Estimates, from a fitted model

Columns: ML-estimated refractive index; ML-estimated melting temperature [K]; ML-estimated high-frequency dielectric constant; ML-estimated Debye characteristic temperature [K]
Fe₂CaSi₂O₈: 1.85 1515 3.38 558
chalcopyrite magnesium germanium diphosphide: 2.95 1321 8.2 397
silver praseodymium sulfide (AgPr₃S₅): 2.84 1794 7.4 273
SnFBr₀.₂₃I₀.₇₇ [P4/nmm, tetragonal]: 2.36 589 5.5 136
Cd₂Al₂H₈S₃Cl₁₂: 1.68 416 2.91 182
K2Co2Se3O12: 1.68 1014 2.89 313
MnH12N2Cl4O2: 1.62 504 2.68 309
Ca3Ga2Ti3O12: 2.10 1848 4.24 619
Mg0.66Ba0.34CrO4: 1.93 1269 3.69 388
Si₂H₈PdCl₄: 1.70 300 3.04 187
Pb₀.₅₉₁Cd₀.₂₇₇Li₀.₀₀₂₆Sr₀.₁₂₉₄F₂: 1.70 1025 2.89 240
HgBGe4N4: 2.59 1026 6.5 321
SnH₈Br₀.₃N₂Cl₅.₇: 1.68 452 2.80 222
Mn₂SiGeO₆: 1.80 1515 3.21 516
AgHgCl₃H₄O₂: 1.77 474 3.17 162
rubidium magnesium molybdenum oxide (Rb₂Mg₂Mo₃O₁₂): 1.71 1175 2.91 291
hafnium yttrium oxide (Hf₀.₇₇Y₀.₂₃O₁.₉): 2.08 2604 4.25 468
Ag₂In₂Sb₂Se₇: 3.60 877 11.0 168
NaInH2PdO5: 2.16 1088 4.51 419
Fe₂Ni₃Ge₃O₁₂: 2.13 1627 4.29 575
AuNi₃K₄CsF₁₄: 1.47 1011 2.13 290
silver aluminum bromide (Ag₃AlBr₆): 1.89 555 3.56 114
SmAs2F13: 1.35 458 1.91 220
BCoS₃ [R3̄c, rhombohedral]: 2.90 1123 8.3 399
NaH₃MoO₅: 1.67 665 2.80 329
NaBiTe2O6: 2.11 1047 4.44 250
gadolinium magnesium titanium oxide (Gd₂MgTiO₆): 2.15 2303 4.52 491
Sc0.9Fe0.1PO4: 1.75 1657 3.05 618
Rb2Mg2Cr3S12: 2.39 1001 5.2 236
AlF3H2O2Sr: 1.51 1005 2.30 449
RuAu3O6 [C2]: 3.21 1110 11.0 250
CaTa₂O₁₁P₂: 1.85 1716 3.43 460